Estimates from a network trained on simulations

When Ca3Zn33Cu2Au in C2/m is calculated with ML-r²SCAN, the incompressibility is 85 GPa. We ran ML-r²SCAN on GdSi₂ deposited on ZnO(0001) and found that its interfacial energy γ is -3.61 J/m2. When Co_W in rubidium tungstate in C2/m is calculated with ML-r2SCAN with HSE06 band edges (remark: further charges may be stable), the (+/0) defect level above the top of the valence band is 1.30 eV. We ran ML-r2SCAN+rVV10 with HSE06 band edges on a Ni(111) coating on ZnO(112̄0) (wurtzite type) and found that its barrier height ΦBn is 0.20 eV. When TaRu₃W₂N₃O₁₂ in Pmm2 is calculated with ML-r²SCAN, the total (electronic + ionic) dielectric constant is 37.5. We ran ML-r2SCAN+U on FeIn₂TiO₆ in P1̄ (at T = 300 K) and found that its κL (isotopically pure) is 6.9 W/mK. When Zr3Cu4Si2 on Si(110), with segregated Be is calculated with ML-r2SCAN with HSE06 band edges (remark: this method failed a lab check), the barrier height ΦBn is 0.35 eV. When Ba₄Pd₇Pt₁₅ in Pnnm is calculated with ML-r²SCAN, the formation energy from the elements is -0.47 eV atom⁻¹. When Ag₈Zn₃Sn₄VSe₁₂S₄ in Cm is calculated with ML-HSE, the predicted electronic band gap is 0.57 eV. When NaBa₇Sb₁₆O₄₈ in P3̄1m is calculated with ML-r2SCANh, the predicted electronic band gap is 0.11 eV. We ran ML-r2SCAN with hybrid band edges on a SiGe channel with an amorphous Al₀.₇Zr₀.₃O₁.₆₅ dielectric (remark: a learned potential made the glass; this method failed a lab check) and found that its CBO (Al₀.₇Zr₀.₃O₁.₆₅ relative to SiGe) is 2.02 eV. We ran ML-r2SCAN+rVV10 with HSE06 band edges on Pt(111) on ZnWO4(010) (wolframite structure) and found that its barrier height ΦBn is 1.29 eV.